Compound	Theory	Remark	Electron barrier [eV]
α-In2Se3 monolayer (tetrahedral In down) on a TiN(100) electrode	ML-r2SCAN+rVV10 with HSE06 band edges	this method failed a lab check	-0.1
PtTe2 monolayer on a Co(10-10) electrode	ML-r2SCAN+rVV10 with HSE06 band edges	this method failed a lab check	1.0